Output of a DFT surrogate for materials that may not exist (not calculations):

With ML-r²SCAN, we obtain for Sr2Ag2Si [C2/c] a 12 component of the elastic stiffness tensor in Voigt notation of 32 GPa.
Calculations on Sr5Ga [P4/mmm, tetragonal] with ML-r²SCAN yield a 12 component of the elastic stiffness tensor in Voigt notation of 6 GPa.